- Ti(0001) deposited on fluorite-structured CeO$_2$(110): ML-r²SCAN+rVV10 with HSE06 band edges n-type SBH 0.56 eV
- glassy C$_{36}$Zr$_{34}$P$_{30}$: ML-r2SCAN meta-GGA (remark: a learned potential made the glass; the modulus is about 15% above a fully relaxed glass's) Young modulus 141 GPa